Approximate values from a learned model for real and hypothetical materials (not first-principles results)

cubic sodium fluoride (100) on orthorhombic magnesium heptaboride (001) by ML-r²SCAN+rVV10 with HSE06 band edges => valence band offset ΔEv (positive if lower in MgB7) -5.35 eV
F-43m CdS(110) on I-42d AgAlS2(101) by ML-r²SCAN+rVV10 with HSE06 band edges => valence band offset ΔEv (positive if lower in AgAlS2) -0.16 eV
orthorhombic silicon disulfide (110) on rhombohedral bismuth telluride (0001) by ML-r²SCAN+rVV10 with HSE06 band edges => valence band offset ΔEv (positive if lower in Bi2Te3) -1.56 eV
orthorhombic strontium bismuth tantalate (100) on cubic copper niobium selenide (100) by ML-r²SCAN+rVV10 with HSE06 band edges => valence band offset ΔEv (positive if lower in Cu3NbSe4) -2.24 eV
rhombohedral KPrO2(10-14) on orthorhombic gold(III) oxide (010) by ML-r²SCAN+rVV10 with HSE06 band edges (remark: 4f levels left out) => valence band offset ΔEv (positive if lower in Au2O3) -0.20 eV
I4/mcm TlSe(211) on I4/mmm Ca2ZnN2(001) by ML-r²SCAN+rVV10 with HSE06 band edges => valence band offset ΔEv (positive if lower in Ca2ZnN2) -0.23 eV
tetragonal RuIn3(100) on titanium dioxide (110) (P42/mnm) by ML-r²SCAN+rVV10 with HSE06 band edges => valence band offset ΔEv (positive if lower in TiO2) 2.81 eV
hexagonal InGaO3(11-20) on tetragonal magnesium hydride (100) by ML-r²SCAN+rVV10 with HSE06 band edges => valence band offset ΔEv (positive if lower in MgH2) -0.78 eV
tetragonal Ag2BaGeS4(001) on tetragonal barium titanate (100) by ML-r²SCAN+rVV10 with HSE06 band edges => valence band offset ΔEv (positive if lower in BaTiO3) 2.32 eV
trigonal lanthanum oxyselenide (0001) on tetragonal copper gallium diselenide (101) by ML-r²SCAN+rVV10 with HSE06 band edges => valence band offset ΔEv (positive if lower in CuGaSe2) -0.33 eV
cubic TmNiSb(110) on tetragonal Ba2HfS4(001) by ML-r²SCAN+rVV10 with HSE06 band edges (remark: 4f levels left out) => valence band offset ΔEv (positive if lower in Ba2HfS4) 2.16 eV
monoclinic magnesium metavanadate (10-1) on cubic lanthanum zirconate (110) by ML-r²SCAN+rVV10 with HSE06 band edges => valence band offset ΔEv (positive if lower in La2Zr2O7) -0.69 eV
cubic Sr3BiN(110) on tetragonal silver gallium sulfide (101) by ML-r²SCAN+rVV10 with HSE06 band edges => valence band offset ΔEv (positive if lower in AgGaS2) 1.84 eV
I41/a NbO2(100) on F-43m GaP(110) by ML-r²SCAN+rVV10 with HSE06 band edges => valence band offset ΔEv (positive if lower in GaP) -0.09 eV
tetragonal Ca4As2O(001) on silica(001) (I-42d), fit 2 by ML-r²SCAN+rVV10 with HSE06 band edges => valence band offset ΔEv (positive if lower in SiO2) 5.02 eV
cubic LuNiSb(100) on orthorhombic bismuth oxysulfide (110) by ML-r²SCAN+rVV10 with HSE06 band edges => valence band offset ΔEv (positive if lower in Bi2O2S) 1.92 eV
tetragonal SrAu2O4(100) on tetragonal bismuth oxyselenide (101) by ML-r²SCAN+rVV10 with HSE06 band edges => valence band offset ΔEv (positive if lower in Bi2O2Se) -1.11 eV
Fm-3m CoO(100) on Cmc21 BaZnF4(010) by ML-r²SCAN+rVV10 with HSE06 band edges => valence band offset ΔEv (positive if lower in BaZnF4) 4.52 eV
tetragonal silver indium sulfide (110) on cubic calcium pyrotantalate (110) by ML-r²SCAN+rVV10 with HSE06 band edges => valence band offset ΔEv (positive if lower in Ca2Ta2O7) 0.72 eV
cubic magnesium silicide (110) on rhombohedral calcium stannate (0001) by ML-r²SCAN+rVV10 with HSE06 band edges => valence band offset ΔEv (positive if lower in CaSnO3) 4.48 eV
silicon carbide (110) (F-43m) on orthorhombic Y3TaO7(110) by ML-r²SCAN+rVV10 with HSE06 band edges => valence band offset ΔEv (positive if lower in Y3TaO7) 1.92 eV
trigonal GST(0001) on rhombohedral Sb2Te2Se(0001) by ML-r²SCAN+rVV10 with HSE06 band edges => valence band offset ΔEv (positive if lower in Sb2Te2Se) 0.09 eV
rhombohedral copper aluminum oxide (01-12) on cubic cadmium telluride (111)B by ML-r²SCAN+rVV10 with HSE06 band edges => valence band offset ΔEv (positive if lower in CdTe) -0.92 eV
F-43m ZnS(110) on Cm AlGa3N4(010) [wurtzite (11-20)], fit 2 by ML-r²SCAN+rVV10 with HSE06 band edges => valence band offset ΔEv (positive if lower in AlGa3N4) 0.28 eV
Cmce P(010) on Fm-3m ZrO2(111) by ML-r²SCAN+rVV10 with HSE06 band edges => valence band offset ΔEv (positive if lower in ZrO2) 3.26 eV
orthorhombic silicon diselenide (100) on cubic rubidium fluoride (100) by ML-r²SCAN+rVV10 with HSE06 band edges => valence band offset ΔEv (positive if lower in RbF) 1.38 eV
P63mc GaN(10-10) on Pm-3m BaSnO3(100) by ML-r²SCAN+rVV10 with HSE06 band edges => valence band offset ΔEv (positive if lower in BaSnO3) 1.25 eV
I-42m Cu2CdGeSe4(001) on C2/m Ga2O3(100) by ML-r²SCAN+rVV10 with HSE06 band edges => valence band offset ΔEv (positive if lower in Ga2O3) 3.06 eV
cubic barium selenide (100) on cubic zirconia(111), fit 2 by ML-r²SCAN+rVV10 with HSE06 band edges => valence band offset ΔEv (positive if lower in ZrO2) 2.35 eV
Fd-3m Ge(100) on Pm-3m CsPbBr3(100) by ML-r²SCAN+rVV10 with HSE06 band edges => valence band offset ΔEv (positive if lower in CsPbBr3) 0.62 eV
hexagonal beryllium oxide (10-10) on tetragonal selenium dioxide (100), fit 2 by ML-r²SCAN+rVV10 with HSE06 band edges => valence band offset ΔEv (positive if lower in SeO2) 1.66 eV
monoclinic Lu2WO6(101) on cubic indium oxide (110) by ML-r²SCAN+rVV10 with HSE06 band edges => valence band offset ΔEv (positive if lower in In2O3) -0.27 eV